A fitted model's guesses:

Tl24Mn3GeCl32 (P21/c, monoclinic) by ML-r²SCAN+U -> formation energy from the elements -1.21 eV/atom
Pd3Sc/a-HfO2 stack by ML-r²SCAN (remark: a learned potential made the glass; this method failed a lab check) -> effective work function (EWF) 4.18 eV
crystalline Zr3ScC4 on amorphous HfO2 by ML-r²SCAN (remark: a learned potential made the glass; this method failed a lab check) -> effective work function (EWF) 3.49 eV
ScAu/BAs (001) by ML-r²SCAN with HSE06 band edges (remark: this method failed a lab check) -> Schottky barrier Φ_n 1.01 eV
Mg in Ru at 900 K by ML-r²SCAN -> free energy of solute segregation to grain boundaries -0.56 eV
Tl2LiSbBr6 (R-3) by ML-r²SCAN+rVV10 -> predicted energy gap 2.64 eV
Hf3Sc2Mn5V3Sn2 (11-23) (R3m, rhombohedral) by ML-r²SCAN -> surface energy per unit area 1.76 J/m2
Mg4SnO5 (101) (I4, tetragonal) by ML-r²SCAN -> surface energy per unit area 0.76 J/m2
a-N0.9Ca0.1O1.45/GaN by ML-r²SCAN with hybrid band edges (remark: a learned potential made the glass; this method failed a lab check) -> conduction band discontinuity (N0.9Ca0.1O1.45 minus GaN) 2.59 eV
BeO (10−10) (wurtzite type)/CuPd (110) interface by ML-r²SCAN+rVV10 (remark: this method failed a lab check) -> interfacial work of separation 0.88 J/m2
LuIn4Fe4CoB4 (P1, triclinic) by ML-r²SCAN -> modulus of rigidity 65 GPa
CaGeN2 (010) (Pna21, orthorhombic) by ML-r²SCAN -> surface energy per unit area 1.38 J/m2
Si0.46Ti0.43Y0.11O1.391N0.37 glass by ML-HSE06 (remark: a learned potential made the glass) -> predicted E_g including tail states 3.30 eV
RbO (011) (Immm) grown on BaTiO3 (110) (P4mm) by ML-r²SCAN+rVV10 with HSE06 band edges -> E_v(RbO) - E_v(BaTiO3) 2.32 eV
La50Si33B17 glass by ML-r²SCAN (remark: a learned potential made the glass; the modulus is about 15% above a fully relaxed glass's) -> Young's modulus (Y) 51.8 GPa
Hg3Al2Se6 (C2, monoclinic), Hg vacancy (VHg), in the growth that favours it most by ML-r²SCAN with HSE06 band edges (remark: further charges may be stable) -> midgap formation energy 1.17 eV